Values estimated by a neural network for possibly hypothetical materials

According to ML-r2SCAN+U, CsRb$_3$Mn$_{16}$P$_{12}$O$_{48}$ (space group Pnnm, orthorhombic) has a T$_{CW}$ of -52 K. According to ML-r²SCAN, HfPtGa$_2$ (space group I4/mmm, tetragonal) has a volumetric mass density of 12.8 g/cm3. According to ML-r2SCAN+rVV10, CrRh$_8$ (space group I4/mmm, tetragonal) has a maximum local moment m$_{max}$ of 2.20 Bohr magnetons. According to ML-r2SCAN with HSE06 band edges, a Si-site vacancy (V$_{Si}$) in HeSiO$_2$ (space group R-3c, rhombohedral) (in the growth limit that most favours this defect) (remark: further charges may be stable) has an E$_{form}$ at the VBM (q = -1) of 10.35 eV. At the ML-HSE06 level, Sr3Ce2PuN6 (space group Pbcn) shows a predicted smallest direct band-gap energy E$_g$,dir of 1.64 eV. According to ML-r²SCAN, La$_6$Ni$_2$Mn (space group Immm, orthorhombic) has a resistivity–mean free path product along the best axis of 27.1 ×10⁻¹⁶ Ω m². At the ML-r²SCAN level, the (101) Sr$_2$PdO$_3$ surface (space group Immm, orthorhombic) shows a predicted band gap at the surface of 0.48 eV. According to ML-r²SCAN, Hf$_8$Rh$_3$Ag (space group P4/mmm, tetragonal) has a universal elastic anisotropy index of 0.33. According to ML-r²SCAN, ScMgIn$_4$ (space group P6/mmm, hexagonal) has a wavelength at the reflectance minimum of 471 nm. According to ML-r2SCAN+SOC, Al$_3$In$_7$Te$_9$S$_{10}$ (space group Fdd2, orthorhombic) has a spin-splitting coefficient α for conduction electrons of 0.2150 eV Å. At the ML-r²SCAN level, Hf$_3$Ni$_2$Al$_9$ (space group Immm, orthorhombic) shows a spectral width of the hyperbolic regime of 0.000 eV. At the ML-r²SCAN level, Ga$_3$Fe$_5$Ir$_4$B$_8$ (space group Pm, monoclinic) shows a Drude plasma energy (maximum over directions) of 2.61 eV. According to ML-r²SCAN, Ni$_4$Cu$_3$Ga$_2$ (space group C2/m, monoclinic) has an ε″ (interband, 1.25 eV) of 25.3. At the ML-r2SCAN+rVV10 level, At$_3$Pb$_3$IF$_6$ (space group P4/nmm, tetragonal) shows a ΔE to next CB of 0.36 eV. According to ML-r2SCAN+rVV10, CdSb$_2$F$_{12}$ (space group P-1, triclinic) (for T = 300 K) has a median group velocity of heat-carrying phonons of 1.67 km/s. At the ML-r2SCAN+rVV10 level, Cu$_2$InGeSe$_4$ (space group I-4, tetragonal) shows an optical dielectric constant (real part, 633 nm) of 8.5.